Surrogate-model predictions

According to estimated HSE06, a single W atom replacing Hf directly beside one Ta atom in place of a host Hf atom in HfZrO4 (Pc) (an ordered alloy) has a binding energy of the 0 complex of 0.22 eV.
At the ML-HSE06 level, the 1NN complex of one Ga atom in place of a host Y atom with Ga at a site normally held by Y in bixbyite Y2O3 shows a neutral binding energy of 0.34 eV.
At the ML-HSE06 level, a vacancy of Hf next to interstitial Fe in monoclinic HfO2 shows a binding energy (positive if they attract) (v_Hf(-1) + Fe_i(+2) → v_Hf–Fe_i(+1)) of 4.49 eV.
According to ML-predicted HSE06, one H atom in an interstitial position as a nearest neighbour of an extra Fe atom between lattice sites in zircon-type HfSiO4 has a binding energy for E_F pinned at the conduction band's bottom of -0.27 eV.
According to surrogate HSE06, Sb on C's site next to interstitial C in 4H-SiC (P63mc) has a complex binding energy with E_F at the conduction band's bottom of 1.38 eV.
According to ML-estimated HSE06, Sn replacing a B atom paired with a W_B substitution in cubic BAs (F-43m) (remark: shallow levels aren't counted) has a +3/+2 thermodynamic level (from VBM) of 0.24 eV.
According to ML-r2SCAN, Ti atom at an interstitial site [+4] in litharge-type SnO has an energy barrier for diffusion (excluding formation) of 1.11 eV.
According to ML-predicted HSE06, the Ag_Ga-Fe_Ga complex in wurtzite GaN (P63mc) has a binding energy, neutral complex from neutral partners of 0.32 eV.
At the ML-predicted HSE06 level, C in place of one O atom paired with Ge in place of one Ga atom in beta-Ga2O3 (C2/m) (remark: shallow levels aren't counted) shows a distance of the +5/+1 level below the conduction band of 2.23 eV.
According to surrogate HSE06, a nearest-neighbor pair of a Sn_Zn substitution and Si in place of one Zn atom in InGaZnO4 (P2/m) (an ordered alloy) has a binding energy (Fermi level at the conduction band's bottom) of -0.16 eV.
According to surrogate HSE06, a complex of substitutional B on the Si sublattice and Te at a N site in orthorhombic Si2N2O (remark: shallow levels aren't counted) has a position of the 0/-2 level above the VBM of 5.86 eV.
According to surrogate HSE06, a Cl_i interstitial paired with a H interstitial in diamond cubic Si (Fd-3m) has a E_B (neutral) of 2.15 eV.
According to ML-predicted HSE06, substitutional S on the O sublattice next to a Cr atom at an interstitial site in wurtzite ZnO has a binding energy with the Fermi level at the conduction band's bottom of 0.09 eV.
According to surrogate HSE06, a nearest-neighbor pair of an Y_Sc substitution and hafnium substituting for scandium in C-type Sc2O3 (remark: shallow levels aren't counted) has a depth of the +1/-1 level below the CBM of 0.52 eV.
At the surrogate HSE06 level, a single F interstitial paired with N on the B sublattice at nearest-neighbour distance in h-BN (P63/mmc) shows a fixed-charge binding energy for N_B(+1) + F_i(-1) → N_B–F_i(0) of 2.94 eV.
According to ML-predicted HSE06, a nearest-neighbor pair of zirconium at a magnesium site and substitutional fluorine on the oxygen sublattice in MgO (Fm-3m) has a fixed-charge binding energy for F_O(+1) + Zr_Mg(0) + e⁻ → F_O–Zr_Mg(0) of 0.73 eV.
At the surrogate HSE06 level, C migration by the interstitial mechanism in Al2O3 (C2/m) (θ-phase, charge +2) shows a rate-limiting migration barrier of 1.39 eV.
At the estimated HSE06 level, an aluminum atom at an interstitial site beside sulfur in place of one oxygen atom in rhombohedral LaAlO3 (R-3c) (remark: shallow levels aren't counted) shows a position of the +3/+1 level above the VBM of 4.43 eV.
According to ML-r2SCAN, N(O) diffusing via V(O) in the +3 charge state in SiO2 (α-quartz) has a migration enthalpy of 3.33 eV.
According to ML-estimated HSE06, a complex of a single Be atom replacing Ti and a single Mg atom replacing Sr at nearest-neighbour separation in tetragonal SrTiO3 has a fixed-charge binding energy (q = 0) of 0.17 eV.
At the ML-estimated HSE06 level, the Ga_Ce-Ga_O pair in fluorite CeO2 (remark: shallow levels aren't counted) shows a -1/-2 ionization level above the VBM of 2.8 eV.
According to surrogate HSE06, F on the Ge sublattice paired with the C_i defect at nearest-neighbour distance in germanium has a binding energy (positive if they attract) (F_Ge(+1) + C_i(0) → F_Ge–C_i(+1)) of 2.73 eV.
At the surrogate HSE06 level, a complex of one Li atom in an interstitial position and substitutional Sc on the Al site at nearest-neighbour separation in wurtzite AlN (P63mc) (remark: shallow levels aren't counted) shows a +1/-1 level relative to the VBM of 5.18 eV.
According to ML-r2SCAN, vacancy-mediated Cd diffusion in Ir (Fm-3m) (fcc, on Ir's site, paired with a vacancy of Ir) has a rate-limiting migration barrier of 2.5 eV.
According to ML-estimated HSE06, substitutional Ag on the C sublattice paired with Br replacing a C atom in C (Fd-3m) (remark: shallow levels aren't counted) has a charge transition level (0/-1) below the conduction band minimum of 2.47 eV.
According to ML-estimated HSE06, interstitial H in the -1 charge state in GeO2 (P3121) (α-quartz) has a long-range migration barrier of 0.64 eV.
At the surrogate HSE06 level, Ga on O's site next to Y on Zr's site in monoclinic ZrO2 (remark: shallow levels aren't counted) shows a CBM-referenced depth of ε(-1/-2) of 1.72 eV.
At the ML-predicted r2SCAN level, Hf(i) with charge +2 in bixbyite In2O3 shows a hopping barrier for long-range diffusion of 1.93 eV.
At the surrogate r2SCAN level, interstitially diffusing W carrying total charge +6 in wurtzite BeO shows a migration barrier of 3.86 eV.
At the surrogate HSE06 level, diffusing Sc interstitials with charge +3 in GaAs (F-43m) (zinc-blende) shows a diffusion barrier of 1.53 eV.
According to ML-estimated r2SCAN, K_Ti with a neighbouring V_Ti in Ti (P63/mmc) (hcp) has a kinetic barrier to long-range diffusion of 1.23 eV.
At the ML-estimated HSE06 level, a nearest-neighbor pair of an extra, interstitial C atom and N at an O site in rutile SnO2 (P42/mnm) shows a binding energy (positive if they attract) (Fermi level at the conduction band's bottom) of 1.99 eV.